Neural-network predictions (not calculations)

hexagonal CdS (11$\bar{2}$0)/cubic Ir (100), coincidence cell 2 by ML-r²SCAN+rVV10 (remark: this method failed a lab check) => work of separation W$_{sep}$ 2.41 J m-2
cubic ScPt (110)/rhombohedral GeTe (11$\bar{2}$0) by ML-r²SCAN+rVV10 (remark: this method failed a lab check) => work of separation W$_{sep}$ 1.66 J m-2
R-3m Ti8C5(01-15) on P-1 HfZrO4(110) [baddeleyite (110)] by ML-r²SCAN+rVV10 (remark: this method failed a lab check) => work of separation W$_{sep}$ 2.43 J m-2
orthorhombic GeS (100)/wurtz-stannite Cu$_{2}$HgSiSe$_{4}$ (010) by ML-r²SCAN+rVV10 (remark: this method failed a lab check) => work of separation W$_{sep}$ 0.32 J m-2
Pnma LaBO3(101) on Pnma Sr2Si(100) by ML-r²SCAN+rVV10 (remark: this method failed a lab check) => work of separation W$_{sep}$ 1.16 J m-2
hexagonal La (0001)/antifluorite K$_{2}$S (111) by ML-r²SCAN+rVV10 (remark: this method failed a lab check) => work of separation W$_{sep}$ 0.41 J m-2
C40 TaGe$_{2}$ (0001)/trigonal ZrTe$_{2}$ (0001) by ML-r²SCAN+rVV10 (remark: this method failed a lab check) => work of separation W$_{sep}$ 0.87 J m-2
tetragonal Sn (110)/tetragonal CaHI (001) by ML-r²SCAN+rVV10 (remark: this method failed a lab check) => work of separation W$_{sep}$ 0.23 J m-2
Fm-3m PbTe(110) on P-4m2 AlInP2(112) [zincblende (110)] by ML-r²SCAN+rVV10 (remark: this method failed a lab check) => work of separation W$_{sep}$ 0.57 J m-2
Pm-3m MgPd(110) on C2/m AlNbO4(20-1) by ML-r²SCAN+rVV10 (remark: this method failed a lab check) => work of separation W$_{sep}$ 0.91 J m-2
cubic Ba$_{3}$SnO (100)/cubic In$_{2}$O$_{3}$ (110) by ML-r²SCAN+rVV10 (remark: this method failed a lab check) => work of separation W$_{sep}$ 2.07 J m-2
2H-AgAlO$_{2}$ (10$\bar{1}$0)/cubic CdTe (110) by ML-r²SCAN+rVV10 (remark: this method failed a lab check) => work of separation W$_{sep}$ 0.42 J m-2